Machine-learning estimates, not calculations

{"compound": "fluorite-type CoSi2", "system": "Te_Si with a neighbouring V_Si", "method": "estimated r2SCAN", "migration enthalpy [eV]": 2.14}
{"compound": "rhombohedral lithium tantalate", "space_group": "R3c", "system": "vanadium diffusing interstitially, 3+ charge state", "method": "ML-DFT-HSE06", "migration barrier [eV]": 2.18}
{"compound": "ZrN", "space_group": "Fm-3m", "system": "Cr substituting N and migrating via a N vacancy, rock-salt", "method": "ML-r2SCAN", "migration barrier [eV]": 3.69}
{"compound": "SiC", "space_group": "F-43m", "system": "Hf_Si bound to a nearest-neighbour Si vacancy carrying total charge -2, 3C", "method": "surrogate r2SCAN", "migration barrier [eV]": 3.91}